# Values estimated by a neural network for materials that may not exist (not calculations)

ML-r2SCAN+rVV10 run on C2/c Y2MoO6(100) on Fd-3m MgAl2O4(110) finished: shortest film–substrate distance = 1.85 angstrom
ML-DFT-r2SCAN run on tetragonal Ga₂FeCu₂ (P4/mbm) finished: volume dependence of the magnetic moment, ∂ln m/∂ln V = 0.93
ML-DFT-r2SCAN run on monoclinic Pt₆RhNb₂ (C2/m) finished: N(EF) = 0.577 per eV per atom
ML-DFT-r2SCAN run on monoclinic Zn₃Mg₄Ge₄ (P2/m) finished: interband part of Im ε(ω) at a photon energy of 1.5 eV = 19.2
ML-DD-r2SCANH with spin-orbit coupling run on monoclinic Ga₄Lu₆Te₁₅ (C2/m) finished: offset of the lowest direct gap above the band gap computed with DD-r²SCANH = 0.050 eV
ML-r2SCAN+rVV10 run on monoclinic Bi₃CdSr₃Se₁₀ (P2₁/c) finished: universal anisotropy index A^U = 0.43
ML-DFT-r2SCAN run on triclinic Zr₇S₁₂ (P1̄) finished: transverse sound velocity = 3.05 km s⁻¹
ML-r2SCAN+rVV10 run on orthorhombic C₆H₈ZnN₁₀O₂ (Aea2) finished: gravimetric heat capacity at constant volume (298 K) = 0.906 J/(g K)